Output of a DFT surrogate for possibly hypothetical materials (not calculations):

[ML-r2SCAN] IrTe3Zn4 in P4/mmm: bulk modulus = 68 GPa
[an ML model of the study of a defect (r2SCAN+rVV10, against HSE06's band edges)] rhombohedral Bi2GeS4 in R-3m, Li at an interstitial site (Li_i) (remark: further charges may be stable): defect's formation energy in mid-gap, under the growth that favours it = 0.06 eV
[ML-r2SCAN+rVV10] Cu6ZnGe in P4/mmm: shear modulus = 50 GPa
[ML-r2SCAN+rVV10 with HSE06 band edges] SrMg2N2(0001)/BaTe3(100) interface: valence offset (film less substrate) = 0.58 eV
[ML-r2SCAN] Mg2CdS3 in Cmc21, (100) surface: surface energy = 0.53 J/m²
[ML-RPBE] orthorhombic LaSc2In12N15 (0 1 0) surface in P212121: adsorption energy of H by RPBE = -1.10 eV
[ML-r2SCAN] a-Ti0.49La0.35Ba0.1Na0.06O1.64 (remark: a learned potential made the glass): static dielectric constant = 21.6
[ML-r2SCAN+rVV10] orthorhombic MgGeSe (0 2 1) surface in Cmcm: work function = 4.57 eV
[an ML model of the study of adsorption in HSE06+D4 (starting from r2SCAN's structures)] hexagonal Ca21In7As22P (11-23) surface in P63/mmc: adsorption energy of CO by HSE06+D4 = -0.81 eV
[ML-r2SCAN] amorphous HfSiO4 with an In3Sn overlayer, interfacial oxygen 2 nm⁻² (remark: a learned potential made the glass): unrelaxed work of separation = 1.02 J/m²
[ML-r2SCAN] hexagonal VRhGa (10-11) surface in P-62m: work function = 4.29 eV
[ML-r2SCAN+rVV10] Cu(110) on CaMg2As2(10-11) (remark: this method failed a lab check): work of separation = 1.44 J/m²
[ML-HSE06 + spin-orbit coupling] In0.1875Al0.0625Ga0.75N/Mg0.3125Cd0.1875Zn0.5O, pseudomorphic on ZnO(10−10) (remark: this method failed a lab check): hole barrier from the first layer into the second = 0.29 eV
[ML-r2SCAN+rVV10] Sn(100) deposited on IrSi(010) (MnP structure) (remark: this method failed a lab check): work of separation = 2.16 J/m²
[ML-r2SCAN] TiTa5Mn5B2 in Amm2, (110) surface: work function = 4.24 eV
[ML-r2SCAN+rVV10] tetragonal ordered In0.75Ga0.25As (1 0 2) surface in I-42m: ionization potential = 5.13 eV
[ML-r2SCAN] amorphous titanium silicon oxynitride (Ti0.7Si0.3O1.43N0.38) (remark: a learned potential made the glass): formation energy = -2.48 eV/atom
[ML-PBEsol+U] C2H6N4NaO4P in C2/c: static dielectric constant = 4.81
[ML-r2SCAN] orthorhombic YNi2Zn10 in Fmmm: plasma frequency = 4.79 eV
[ML-r2SCAN+rVV10] P42/mnm Ti2N(210) on P63mc AlN(0001)A (remark: this method failed a lab check): work of separation = 4.28 J/m²
[ML-r2SCAN] YNbPt8 in I4/m: predicted band gap = 0.00 eV
[ML-r2SCAN] La3Nb on amorphous SiO2 (remark: a learned potential made the glass): unrelaxed work of separation = 2.81 J/m²
[ML-HSE06] tetragonal LaVO4 in I41/amd, vanadium antisite on the La site (remark: further charges may be stable): transition level above valence band (+1/0) = 2.28 eV
[ML-r2SCAN] tetragonal La3ZrO4 in I41/acd: predicted band gap = 0.00 eV